Output of a DFT surrogate for materials that may not exist:

ML-r²SCAN+rVV10 with HSE06 band edges run on ZnTiO3(10−14)/Bi(0001) interface finished: n-type Schottky barrier height = 1.12 eV
ML-r2SCAN run on Ca2In14Pd7Ru (P212121) finished: formation enthalpy = -0.51 eV atom⁻¹
ML-r2SCAN run on Co4IrGa8 (P4/mmm) finished: formation enthalpy = -0.22 eV atom⁻¹
ML-r2SCAN run on Cu6Zn6Cs4Se17 (Pmmn, no. 59) finished: predicted E_gap = 0.00 eV